Estimates from a network trained on simulations for known or invented materials

Calculations on the CaF₂(111) (fluorite structure)/Mo(110) interface with ML-r²SCAN+rVV10 with HSE06 band edges yield a barrier height Φ_Bn of 3.23 eV.

Calculations on the (221) surface of Nb3Pd2 in P4/mbm with ML-r2SCAN meta-GGA yield a work function φ of 4.18 eV.

Calculations on P63/mmc Nb2GaC(0001) on Cmce Bi2TeO6(010) with ML-r²SCAN+rVV10 with HSE06 band edges (remark: this method failed a lab check) yield a barrier height Φ_Bn of 0.29 eV.

With an ML model of a dielectric-dependent hybrid+SOC, we obtain for β-Al0.75Ga1.25O3/β-Al0.5In0.25Ga1.25O3 on β-Al1.5In0.25Ga0.25O3(010) (remark: this method failed a lab check) a ΔE_c (β-Al₀.₅In₀.₂₅Ga₁.₂₅O₃ relative to β-Al₀.₇₅Ga₁.₂₅O₃) of -0.61 eV.

With ML-HSE06 hybrid DFT, we obtain for monoclinic Al₃Si₃₃BC₃₆ in Cm a predicted energy gap of 2.94 eV.

With ML-HSE06 hybrid DFT, we obtain for substitutional As on the Sn site in monoclinic Pt₂SnS₆ in C2/m (remark: further charges may be stable) a (0/+) CTL above the VBM of 1.23 eV.

Calculations on cubic FeNiAlZn in F4̄3m with ML-r2SCAN meta-GGA yield a ΔH_f of -0.21 eV/atom.

Calculations on Pb solute in Au at 500 K with ML-r2SCAN meta-GGA yield a free energy of solute segregation to grain boundaries of -0.48 eV.

With ML-r2SCAN meta-GGA, we obtain for Ag2AuSbTe4 in P2/m a ΔH_f of -0.05 eV/atom.

Calculations on orthorhombic Ba₃Zn₂Ge₃ in Cmcm with ML-r2SCAN meta-GGA (remark: without LO-TO splitting) yield an ω_max(Γ) of 208 1/cm.

With ML-r²SCAN with HSE06 band edges, we obtain for the MgIr₂/SiGe(001) interface (remark: this method failed a lab check) a barrier height Φ_Bn of 0.70 eV.

Calculations on Nd(0001) on Li₂S(111) with ML-r²SCAN+rVV10 with HSE06 band edges (remark: this method failed a lab check; 4f levels left out) yield a barrier height Φ_Bn of 0.79 eV.

Calculations on the In₀.₅Ga₀.₅As₀.₂₅P₀.₇₅–SiGe (Ge fraction 0.9375) heterointerface, strained to Si (110) with ML-HSE06+SOC (remark: this method failed a lab check) yield a ΔE_v (In₀.₅Ga₀.₅As₀.₂₅P₀.₇₅ relative to Si₀.₀₆₂₅Ge₀.₉₃₇₅) of -0.74 eV.

With ML-r2SCAN meta-GGA, we obtain for tetragonal ScCu₄P₂ in P4₂/mnm a ΔH_f of -0.54 eV/atom.

Calculations on HfNi5P in P1 with ML-r2SCAN meta-GGA yield a bulk modulus B of 204 GPa.

With ML-r²SCAN+rVV10 with HSE06 band edges, we obtain for I4/mmm Ba4As2O(101) on I4/mmm Rb2CaH4(001) a ΔE_v (Ba₄As₂O relative to Rb₂CaH₄) of 2.47 eV.

Calculations on Pm-3m RbCaF3(110) on F-43m DyNiSb(110) with ML-r²SCAN+rVV10 with HSE06 band edges (remark: 4f levels left out) yield a ΔE_v (RbCaF₃ relative to DyNiSb) of -6.68 eV.

With ML-r²SCAN+rVV10, we obtain for the BaAgSb(0001)/SrMnO₃(100) interface (remark: this method failed a lab check) a work of separation (WoS) of 1.93 J/m2.

Calculations on orthorhombic C₈H₁₁Cl₂N₃S₄ in Pnnm with ML-r²SCAN+rVV10 yield a hole effective mass of 5.8 m0.

Calculations on cubic CaLa₃Ni₂₁Ge₁₂C in P23 with ML-r2SCAN meta-GGA yield a bulk modulus B of 146 GPa.

Calculations on an In interstitial in tetragonal FeInO₂ in I4̄2d with ML-HSE06 hybrid DFT (remark: further charges may be stable) yield a (0/+) CTL above the VBM of 1.07 eV.

Calculations on Sn3MoO6 in C2/c with ML-r2SCAN meta-GGA yield a static dielectric constant of 28.1.

Calculations on the PdCoO₂/BeTe(110) interface with ML-r2SCAN meta-GGA yield a specific interface energy γ_i of -2.73 J/m2.

Calculations on Zr₂₆.₁Bi₈.₇O₆₅.₂ glass with ML-r²SCAN+rVV10 (remark: a learned potential made the glass) yield a dens. of 6.37 g/cc.

Calculations on Si₂₀.₆La₁₂.₈Ge₂.₁O₆₄.₅ glass with ML-r²SCAN+rVV10 (remark: a learned potential made the glass) yield a formation energy per atom of -3.22 eV/atom.

With an ML model of a dielectric-dependent hybrid+SOC, we obtain for the β-(Al₀.₃₇₅Ga₀.₆₂₅)₂O₃–β-Al₀.₂₅In₀.₅Ga₁.₂₅O₃ heterointerface, strained to β-Al₀.₂₅Ga₁.₇₅O₃ (2̄01) (remark: this method failed a lab check) a ΔE_v (β-Al₀.₇₅Ga₁.₂₅O₃ relative to β-Al₀.₂₅In₀.₅Ga₁.₂₅O₃) of -0.49 eV.

Calculations on tetragonal KBe₄As₃(001) surface in P4/mmm (from the bulk band edges) with ML-HSE06 hybrid DFT yield an IP of 1.76 eV.

Calculations on triclinic C₃H₈ZnPb₂O₆ in P1̄ with ML-r²SCAN+rVV10 yield an electron band mass of 1.53 m0.

Calculations on Ba6La2Ti7GeO24 in Cm with ML-r²SCAN+U yield a predicted energy gap of 1.95 eV.

With ML-RPBE, we obtain for orthorhombic ordered CoTeI₀.₅Cl₀.₅(001) surface in Pmm2 a RPBE adsorption energy of O of 2.28 eV.

Calculations on the 1L WSe₂/TiS₂ interface with ML-r²SCAN+rVV10 with HSE06 band edges (remark: this method failed a lab check) yield a barrier height Φ_Bn of 1.91 eV.

With ML-HSE06 hybrid DFT, we obtain for monoclinic HfSn₃S₈ in P2₁ a predicted energy gap of 1.75 eV.